BiInS2 (space group P6_3/mcm), paired In-on-Bi and Bi-on-In antisites, charge: 0
functional: ML-r2SCAN
site-exchange energy for two neighboring atoms: 0.7 eV

Zr2Ge (space group I4/mcm), Ge and Zr on each other's sites, charge: 0
functional: ML-r2SCAN
site-exchange energy for two neighboring atoms: 4.4 eV

Ca2Al2O5 (dicalcium aluminate) (space group Pnma), paired Ca-on-Al and Al-on-Ca antisites, charge: 0
functional: ML-r2SCAN+U
site-exchange energy for two neighboring atoms: 2.9 eV

Nb2Pd3Se8 (space group Pbam), Nb and Pd on each other's sites, charge: 0
functional: ML-r2SCAN+rVV10
site-exchange energy for two neighboring atoms: 1.7 eV

CaNi4Ta2 (space group P-1), paired Ta-on-Ni and Ni-on-Ta antisites, charge: 0
functional: ML-r2SCAN
site-exchange energy for two neighboring atoms: 1.7 eV

TiV8 (space group C2/m), paired Ti-on-V and V-on-Ti antisites, charge: 0
functional: ML-r2SCAN
site-exchange energy for two neighboring atoms: -0.1 eV

SrAs2O6 (space group P-31m), As and Sr on each other's sites, charge: 0
functional: ML-r2SCAN
site-exchange energy for two neighboring atoms: 8.7 eV

Ba2Pt2Al (space group Immm), Al and Ba on each other's sites, charge: 0
functional: ML-r2SCAN
site-exchange energy for two neighboring atoms: 2.6 eV

HfO10Sn4 (space group P-1), paired Sn-on-Hf and Hf-on-Sn antisites, charge: 0
functional: ML-r2SCAN
site-exchange energy for two neighboring atoms: 0.0 eV

CoSi (cobalt monosilicide) (space group P2_13), paired Co-on-Si and Si-on-Co antisites, charge: 0
functional: ML-r2SCAN
site-exchange energy for two neighboring atoms: 3.7 eV

V3Ce2 (space group P4/mbm), Ce and V on each other's sites, charge: 0
functional: ML-r2SCAN
site-exchange energy for two neighboring atoms: 1.1 eV

Ga6Sc5Ti (space group Immm), paired Sc-on-Ti and Ti-on-Sc antisites, charge: 0
functional: ML-r2SCAN
site-exchange energy for two neighboring atoms: 0.1 eV

Mg2HgCdSe4 (space group I-42m), Mg and Hg on each other's sites, charge: 0
functional: ML-r2SCAN+rVV10
site-exchange energy for two neighboring atoms: 0.0 eV

Ag5InMg2 (space group Pbam), paired Mg-on-Ag and Ag-on-Mg antisites, charge: 0
functional: ML-r2SCAN
site-exchange energy for two neighboring atoms: 0.2 eV

Ru5Si (space group P-3m1), paired Ru-on-Si and Si-on-Ru antisites, charge: 0
functional: ML-r2SCAN
site-exchange energy for two neighboring atoms: 0.0 eV

CoGaIn9Zr7 (space group Pm), paired Ga-on-Co and Co-on-Ga antisites, charge: 0
functional: ML-r2SCAN
site-exchange energy for two neighboring atoms: 0.3 eV

BiTe (bismuth monotelluride) (space group P-6m2), paired Te-on-Bi and Bi-on-Te antisites, charge: 0
functional: ML-r2SCAN
site-exchange energy for two neighboring atoms: 0.6 eV

Co6V7 (space group R-3m), paired Co-on-V and V-on-Co antisites, charge: 0
functional: ML-r2SCAN
site-exchange energy for two neighboring atoms: 0.3 eV

EuGdHf2O7 (space group Imma), paired Gd-on-Eu and Eu-on-Gd antisites, charge: 0
functional: ML-r2SCAN
site-exchange energy for two neighboring atoms: 0.3 eV

Ag2Al3 (space group P-1), paired Al-on-Ag and Ag-on-Al antisites, charge: 0
functional: ML-r2SCAN
site-exchange energy for two neighboring atoms: 0.2 eV

AsRh2Sn (space group P2_1), paired As-on-Rh and Rh-on-As antisites, charge: 0
functional: ML-r2SCAN
site-exchange energy for two neighboring atoms: 2.9 eV

Ir3O19Sc2Ti7 (space group C2/m), paired Ir-on-Ti and Ti-on-Ir antisites, charge: 0
functional: ML-r2SCAN
site-exchange energy for two neighboring atoms: 0.5 eV

SeZr (space group Fm-3m), paired Se-on-Zr and Zr-on-Se antisites, charge: 0
functional: ML-r2SCAN
site-exchange energy for two neighboring atoms: 4.3 eV

In3Tm2 (space group Fdd2), paired In-on-Tm and Tm-on-In antisites, charge: 0
functional: ML-r2SCAN
site-exchange energy for two neighboring atoms: 1.9 eV

CPSn2 (space group P6_3/mmc), paired C-on-P and P-on-C antisites, charge: 0
functional: ML-r2SCAN
site-exchange energy for two neighboring atoms: 2.7 eV

Ba3Sr2Si2N6 (space group C2/c), Ba and Sr on each other's sites, charge: 0
functional: ML-r2SCAN
site-exchange energy for two neighboring atoms: 0.5 eV

ZnSiAs2 (zinc silicon arsenide) (space group I-42d), paired As-on-Si and Si-on-As antisites, charge: 0
functional: ML-r2SCAN+rVV10
site-exchange energy for two neighboring atoms: 1.5 eV

BaN7Nb7Si2 (space group Fm-3m), paired N-on-Nb and Nb-on-N antisites, charge: 0
functional: ML-r2SCAN
site-exchange energy for two neighboring atoms: 6.9 eV

Mg2Nb2O9V2 (space group P422), paired Nb-on-V and V-on-Nb antisites, charge: 0
functional: ML-r2SCAN+U
site-exchange energy for two neighboring atoms: 0.9 eV

HfIr6Sn6Ti2V2 (space group P4/mmm), paired Hf-on-Sn and Sn-on-Hf antisites, charge: 0
functional: ML-r2SCAN
site-exchange energy for two neighboring atoms: 0.8 eV

O21Sr7W6 (space group R-3), paired W-on-Sr and Sr-on-W antisites, charge: 0
functional: ML-r2SCAN
site-exchange energy for two neighboring atoms: 4.9 eV

MoO7RhV (space group P-1), paired Mo-on-V and V-on-Mo antisites, charge: 0
functional: ML-r2SCAN+U
site-exchange energy for two neighboring atoms: 0.4 eV